# Output of a DFT surrogate for possibly hypothetical materials (not first-principles results)

orthorhombic FeTaO4 (iron(III) tantalate) (Cmcm), (061) slab, from the bulk band edges by ML-r²SCAN+U => ionization potential 7.82 eV
SiS2 (Ibam), (100) surface, from the bulk band edges by ML-HSE => ionization potential 6.87 eV
orthorhombic In8Al8SbAs15 (P2221), (010) slab, from the bulk band edges by ML-HSE => ionization potential 5.27 eV
tetragonal MgBeS2 (I-42d), (101) slab, from the bulk band edges by ML-r²SCAN => ionization potential 6.67 eV